Estimated by a model fitted to DFT

ML-HSE06 gives P on Si's site next to interstitial K in alpha-quartz SiO2 in P3221 a pairing energy (P_Si^{+1} + K_i^{+1} → (P_Si-K_i)^{+2}, > 0 is attractive) of -1.16 eV.
estimated HSE06 predicts that the (Sc_Hf–As_Hf) defect complex in hafnium(IV) oxide in Pca21 has a pairing energy (Fermi level at the host's own trapped hole's level, > 0 is attractive) of 0.08 eV.
ML-HSE06 predicts that the (Sn_C–Sc_Si) defect complex in 4H-carborundum has a pairing energy (neutral pair from neutral constituents, > 0 is attractive) of 1.09 eV.